Compound & Symmetry & Case & Functional & Remark & Result \\
\hline
amorphous Zr–Si–Al–O (19.6 at.% Zr, 11.2 at.% Si, 3 at.% Al and 66.2 at.% O) & - & - & ML-r2SCAN with HSE06's shift & a learned potential made the glass; this method failed a lab check & predicted Tauc band gap 5.41 eV \\
LaAl$_{3}$O$_{6}$ & C2/c & - & ML-r2SCAN+rVV10 & - & compression modulus 131 GPa \\
interface between Ta$_{2}$Si and O-terminated diamond(110) & - & - & ML-DFT (r2SCAN) & - & areal energy density of the interface -2.09 J m-2 \\
La$_{4}$Te$_{3}$ & I$\bar{4}$3d & - & ML-r2SCAN+rVV10 & - & ħω_p 1.78 eV \\
Bi$_{2}$B$_{6}$O$_{9}$ & R3m & - & ML-DFT (r2SCAN) & - & clamped-ion permittivity ε$_{∞}$ computed with the r2SCAN functional 4.95 \\
Nb impurity in Al at T = 550 K & - & - & ML-DFT (r2SCAN) & - & ΔG$_{seg}$ at grain boundaries -0.38 eV \\
Zn(NH2)F & I212121 & - & ML-r2SCAN+rVV10 & - & predicted band gap 3.66 eV \\
Be2TeSe & P41212 & - & ML-r2SCAN+rVV10 & - & hole effective mass 0.64 m₀ \\
GaInO$_{3}$ & Cc & - & ML-DFT (r2SCAN) & - & optical dielectric constant 3.83 \\
Zr12Ti3Zn8Rh & P4/mmm & - & ML-DFT (r2SCAN) & - & formation energy -0.27 eV atom⁻¹ \\
AgMg2GaS4 & I-42m & Cl on S's site, in the growth that favours it most & ML-r2SCAN with HSE06 band edges & further charges may be stable & defect formation energy E^f for a mid-gap Fermi level 0.92 eV \\
PtGeSe(010) [Pca2$_{1}$]/SrTiO$_{3}$(100) [Pm$\bar{3}$m] stack & - & - & ML-r2SCAN+rVV10 & this method failed a lab check & ideal work of separation (W$_{sep}$) 0.57 J m-2 \\
V2Li6SeSO6 & P2, #3 & - & ML-DFT (r2SCAN) & - & predicted band gap 2.15 eV \\
BaAg$_{2}$SiS$_{4}$ & I222 & barium vacancy & ML-hybrid DFT (HSE06) & further charges may be stable & (0/-) thermodynamic transition level above the valence band edge 0.03 eV \\
ZrPd$_{4}$Au$_{4}$ & I4/mmm & - & ML-hybrid DFT (HSE06) & - & predicted band gap 0.00 eV \\
Ga$_{2}$SnS & I$\bar{4}$2d & - & ML-r2SCAN and HSE06 & - & optical dielectric constant 12.7 \\